Compound & Space group & Functional & Least unscreened plasma energy over polarisations [eV] \\
\hline
Sr$_{4}$La$_{4}$Al$_{2}$Zn$_{9}$ intermetallic & #164 & ML-r2SCAN & 1.99 \\
Sr$_{2}$PdCuZn$_{4}$ intermetallic & #38 & ML-r2SCAN & 3.53 \\
ordered SrGe$_{1.5}$Si$_{0.5}$ & #69 & ML-r2SCAN & 2.92 \\
LaVSi & P4/nmm & ML-r2SCAN & 1.67 \\
osmium gold carbide (Os$_{2}$AuC) & #194 & ML-r2SCAN & 4.43 \\
PdPt$_{5}$Sn$_{2}$ intermetallic & #55 & ML-r2SCAN & 1.86 \\
Hf$_{2}$Zn$_{2}$Pd intermetallic & #127 & ML-r2SCAN & 2.38 \\
Ni5Zn2Pt & I4/mmm & ML-r2SCAN & 4.86 \\
Sc$_{3}$La$_{3}$Cu$_{4}$ intermetallic & #38 & ML-r2SCAN & 2.04 \\
CaSc4B4ON2 & P3m1 & ML-r2SCAN & 1.31 \\
PrZn3Ga3Cu11Rh & Imm2 & ML-r2SCAN & 3.84 \\
MgZnNi$_{3}$Pd$_{2}$Pt$_{2}$ & #187 & ML-r2SCAN & 3.76 \\
Nb4Bi3Pd56Au & P4/mmm & ML-r2SCAN & 2.31 \\
YCu$_{2}$Bi$_{3}$ intermetallic & #65 & ML-r2SCAN+rVV10 & 3.02 \\
Ti$_{3}$Co$_{4}$Zn$_{2}$ intermetallic & #164 & ML-r2SCAN & 2.20 \\
calcium rhodium germanide (CaRh$_{2}$Ge$_{2}$) & #12 & ML-r2SCAN & 3.47 \\
SbTa$_{2}$S$_{6}$ & #12 & ML-r2SCAN+rVV10 & 0.88 \\
CaAg2Ga2 & P4/nmm & ML-r2SCAN & 4.71 \\
Sc3In3MnGe2 & P-62m & ML-r2SCAN & 1.97 \\
Ba$_{2}$Au$_{3}$ScZn$_{4}$ intermetallic & #115 & ML-r2SCAN & 2.06 \\
platinum indium telluride (Pt$_{2}$InTe$_{3}$) & #164 & ML-r2SCAN & 2.69 \\
Mg$_{42}$Ni$_{3}$AgAu$_{2}$ intermetallic & #187 & ML-r2SCAN & 4.53 \\
strontium rhodium antimonide (SrRh$_{3}$Sb$_{2}$) & #12 & ML-r2SCAN & 1.64 \\
Sr$_{2}$PdZrIn$_{4}$ intermetallic & #12 & ML-r2SCAN & 2.30 \\